Machine-learning estimates, not calculations

Calculations on Zr migration by the vacancy mechanism in Rh (Fm-3m) (fcc, on Rh's site, paired with a vacancy of Rh) with ML-predicted DFT-r2SCAN yield a migration barrier of 1.88 eV. Calculations on a Mo–W defect pair (Mo_Hf–W_Hf) in monoclinic HfO2 with ML-DFT-HSE06 (remark: shallow levels aren't counted) yield a charge-state transition level (1+/0) referenced to the VBM of 3.52 eV. Calculations on a Ga–Ni defect pair (Ga_O–Ni_i) in anatase (O2Ti) with estimated DFT-HSE06 yield a binding energy (neutral pair from neutral constituents, > 0 is attractive) of 0.94 eV. Calculations on a Ga–Mn defect pair (Ga_Al–Mn_Al) in wurtzite AlN with ML-predicted DFT-HSE06 yield a binding energy (Ga_Al⁰ + Mn_Al⁰ → (Ga_Al-Mn_Al)⁰, > 0 is attractive) of 0.01 eV. Calculations on an As–Ga defect pair (As_O–Ga_Si) in low quartz (O2Si) with ML-estimated DFT-HSE06 yield a binding energy (neutral pair from neutral constituents, > 0 is attractive) of 3.47 eV. With ML-estimated DFT-HSE06, we obtain for a Se–O defect pair (Se_Si–O_i) in zincblende Si0.5Ge0.5 (F-43m, No. 216) (ordered alloy phase) a binding energy (Se_Si²⁺ + O_i⁰ → (Se_Si-O_i)²⁺, > 0 is attractive) of 0.17 eV. Calculations on a La–Ni defect pair (La_Si–Ni_i) in diamond cubic Si (Fd-3m, No. 227) with ML-estimated DFT-HSE06 (remark: shallow levels aren't counted) yield a charge-state transition level (1+/0) referenced to the VBM of 0.62 eV. Calculations on C on S's site next to Cu on Mo's site in 2H-MoS2 (P63/mmc) with ML-estimated DFT-HSE06 (remark: shallow levels aren't counted) yield a charge-state transition level (1-/2-) referenced to the VBM of 0.98 eV. Calculations on Be on W's site next to a vacancy of S in 2H-WS2 (P63/mmc) with estimated DFT-HSE06 (remark: shallow levels aren't counted) yield an acceptor ionization energy (0/1-) of 0.63 eV. Calculations on a vacancy–Ni defect pair (V_B–Ni_i) in cubic AsB (F-43m, No. 216) with ML-DFT-HSE06 yield a binding energy (V_B⁰ + Ni_i⁰ → (V_B-Ni_i)⁰, > 0 is attractive) of 1.12 eV. Calculations on a La–Zn defect pair (La_Zr–Zn_Si) in zircon-type O4SiZr with estimated DFT-HSE06 yield a binding energy (La_Zr⁰ + Zn_Si¹⁺ → (La_Zr-Zn_Si)¹⁺, > 0 is attractive) of 0.5 eV. Calculations on a N–Zr defect pair (N_O–Zr_Al) in θ-Al2O3 (C2/m, No. 12) with ML-DFT-HSE06 (remark: shallow levels aren't counted) yield a charge-state transition level (1-/2-) referenced to the VBM of 6.46 eV.